Values estimated by a neural network for materials that may not exist:

[ML-HSE06] Ca3GeSe3S [Pmn21], (120) surface, from the bulk band edges: IP = 4.5 eV
[ML-HSE06] Ca2TiO4 [Pnma], Mn on Ti's site (remark: further charges may be stable): ε(0/+) − Ev = 1.6 eV
[ML-HSE06] Ag2CaSSe3Ti [P1]: ion-clamped dielectric constant = 7.3
[ML-r2SCAN] O12Se3Y2 [Pbcn]: r2SCAN high-frequency relative permittivity = 2.5
[ML-r2SCAN+rVV10] Cu3In3Pd2Sn2Zr5 [R3m], neutral Cu vacancy (V_Cu), Cu-rich conditions: defect formation enthalpy ΔHf = 1.7 eV
[ML-PBEsol] CoHf2Si2(001) slab [C2/m]: E_surf = 2.2 J m⁻²
[ML-r2SCAN with HSE06 band edges] ScNiSi–diamond(111) interface (remark: this method failed a lab check): n-SBH = 4.1 eV
[ML-r2SCAN] Co3F21K3Sc [P-1] (remark: without LO-TO splitting): maximum zone-center phonon frequency (no LO-TO splitting) = 724 cm-1
[ML-r2SCAN] BaFO2Sb [Cmcm]: hole effective mass mp* = 2.9 m₀
[ML-r2SCAN+U] Ba2Cu2La2O15SrTe3 [Pc]: formation enthalpy = -2.2 eV/atom
[ML-r2SCAN with HSE06 band edges] Ga3AlN4 [P-43m], Nb on Al's site (remark: further charges may be stable): ε(0/+) − Ev = 3.3 eV
[ML-r2SCAN+rVV10 with HSE06 band edges] I-4 Cu2ZnSnSe4(100) on Pmn21 Cu2CdSiS4(110): valence band discontinuity ΔEv (positive if higher in Cu2ZnSnSe4) = 0.2 eV
[ML-r2SCAN] SrLaZnTaO6 [P21]: effective mass of electrons = 3 m₀
[ML-r2SCAN+rVV10] Cr(110) on a LaInO3(001) (orthorhombic perovskite type) substrate (remark: this method failed a lab check): work of separation (WoS) = 3.0 J m⁻²
[ML-r2SCAN+rVV10] P63/mmc Al5C3N(0001) on P63mc ZnO(11-20) (remark: this method failed a lab check): work of interfacial separation = 1.6 J m⁻²
[ML-r2SCAN] Nb3Ni2Si3(131) slab [Cmcm]: workfunction = 4.6 eV
[ML-r2SCAN with HSE06 band edges] Sr2ScGaO5 [Ima2], V on Sc's site (remark: further charges may be stable): ε(-/0) − Ev = 4.0 eV
[ML-r2SCAN] CrO6Sb3Se3W [P6_3/m], neutral W vacancy (V_W), W-rich conditions: defect formation enthalpy ΔHf = 8.0 eV
[ML-r2SCAN] Mo3Ga on top of amorphous Al2O3 (remark: a learned potential made the glass; this method failed a lab check): effective gate work function φm,eff = 4.1 eV
[ML-r2SCAN+rVV10 with HSE06 band edges] orthorhombic LaGaO3(100)/orthorhombic Ba3P4(100) interface: valence band discontinuity ΔEv (positive if higher in LaGaO3) = -3.4 eV
[ML-r2SCAN with HSE06 band edges] Mg2La–Ge(001) interface (remark: this method failed a lab check): n-SBH = 0.3 eV
[ML-HSE06] CaAlSiO4F [C2/c], Sc on Al's site (remark: further charges may be stable): ε(-/0) − Ev = 6.5 eV
[ML-r2SCAN] InK3O3 [C2/m], 300 K: phonon thermal conductivity of the isotopically pure crystal = 1.4 W m-1 K-1
[ML-RPBE] S3Y2(01-12) slab [R-3c]: RPBE-calculated hydrogen adsorption energy ΔE_H* = 1.2 eV